{"formula": "amorphous Si₂₂.₈Sr₇Al₇O₆₃.₂", "xc": "ML-r²SCAN+rVV10", "remark": "a learned potential made the glass", "Young's modulus E [GPa]": 68}